Rough figures, taken from calculations and perturbed at random.

In the approximate r²SCAN+rVV10 with HSE06 band edges description of a film of I-42d CuInTe2(001) on P4/nmm SnO(001), the valence band lineup (CuInTe2 measured from SnO) is about -0.07 eV.
For the valence band lineup (LiBr measured from ZnSiO3) for a film of Fm-3m LiBr(110) on C2/c ZnSiO3(110), the approximate r²SCAN+rVV10 with HSE06 band edges value is 1.18 eV.
The metastable (2−/−) defect level above the top of the valence band obtained with approximate HSE for a H–Al defect pair (H_i–Al_Zr) in baddeleyite (ZrO2) is 3.22 eV.
The approximate r²SCAN number for the migration barrier for 3D percolation of Zr_i migration in bixbyite Sc2O3 (2+ charge state) is 1.58 eV.
Result for a H–vacancy defect pair (H_i–Va_In) in cubic In2O3 (remark: the host may rearrange around v_In–H_i(+1)), approximate HSE level, (2−/+) defect level above the top of the valence band: 1.62 eV.
The highest transition state energy for dopant hopping for vacancy-mediated Ga diffusion on the Zr sublattice in rock-salt ZrN (remark: The lowest form has the vacancy as far from the guest as the definition allows, so they may repel, and be kept together only by the definition), according to approximate r²SCAN, is about 0.89 eV.
Method: approximate r²SCAN with HSE06 band edges; property: Schottky barrier to the valence band; structure: TiB2 on AlN(10-10) (remark: this method failed its lab check); value: 3.03 eV.
The approximate HSE value of the metastable (3+/4+) defect level below the bottom of the conduction band for a Ti–C defect pair (Ti_Hf–C_O) in m-HfO2 is 3.0 eV.
Property: Eb for (N_O–Va_Ga) (q = -4) formed from N_O (q = -1) + Va_Ga (q = -3) (energy released on pairing); system: a vacancy–N defect pair (Va_Ga–N_O) in monoclinic Ga2O3 (remark: N_O–v_Ga(-4) may not be converged; N_O–v_Ga can rearrange into a lower defect; v_Ga can rearrange into a lower defect); approximate HSE value: -1.2 eV.
We report the approximate HSE Eb for (Ga_Hf–Y_Zr) (q = 0) formed from Ga_Hf (q = 0) + Y_Zr (q = 0) (energy released on pairing) for an Y–Ga defect pair (Y_Zr–Ga_Hf) in ZrHfO4 (Pc, No. 7, ordered alloy) as about 1.1 eV.
As for C2/c Y2SiO5(10-1) on a F-43m CdTe(100) substrate, the work of separation with approximate r²SCAN+rVV10 comes out at about 0.3 J/m2.
